{"formula": "amorphous 48.5HfO₂-18.3Al₂O₃-33.1ZrO₂ (mol%)", "xc": "ML-r2SCAN+rVV10", "remark": "a learned potential made the glass", "formation energy per atom (E_form) [eV atom⁻¹]": -3.57}
{"formula": "amorphous 62GeO₂-18BaO-15SiO₂-5SnO₂ (mol%)", "xc": "ML-r2SCAN+rVV10", "remark": "a learned potential made the glass", "formation energy per atom (E_form) [eV atom⁻¹]": -2.17}
{"formula": "amorphous Sb₅₃Ge₂₁Ag₂₆", "xc": "ML-r2SCAN+rVV10", "remark": "a learned potential made the glass", "formation energy per atom (E_form) [eV atom⁻¹]": 0.19}
{"formula": "amorphous Ge₆₃Sb₈Te₂₁Se₈", "xc": "ML-r2SCAN+rVV10", "remark": "a learned potential made the glass", "formation energy per atom (E_form) [eV atom⁻¹]": 0.10}
{"formula": "amorphous Al₀.₅₅Si₀.₄₅O₀.₃₂₇N₀.₉₃₂", "xc": "ML-r2SCAN+rVV10", "remark": "a learned potential made the glass", "formation energy per atom (E_form) [eV atom⁻¹]": -1.68}
{"formula": "amorphous Si₀.₈₆Zr₀.₁₄O₁.₁₅N₀.₅₆₇", "xc": "ML-r2SCAN+rVV10", "remark": "a learned potential made the glass", "formation energy per atom (E_form) [eV atom⁻¹]": -2.33}
{"formula": "amorphous Nb70Si30 oxide", "xc": "ML-r2SCAN+rVV10", "remark": "a learned potential made the glass", "formation energy per atom (E_form) [eV atom⁻¹]": -2.87}
{"formula": "amorphous 29.4Ta₂O₅-52.9TiO₂-12.5Al₂O₃-5.1La₂O₃ (mol%)", "xc": "ML-r2SCAN+rVV10", "remark": "a learned potential made the glass", "formation energy per atom (E_form) [eV atom⁻¹]": -3.21}